Estimated by a model fitted to DFT

estimated r²SCAN+rVV10 run on TiC(100) [Fm-3m]/ThN(100) [Fm-3m] stack finished: work of separation = 2 J/m²
estimated r²SCAN+rVV10 run on TaP(103) [I41md]/Cr3C2(001) [Pnma] stack finished: work of separation = 3.7 J/m²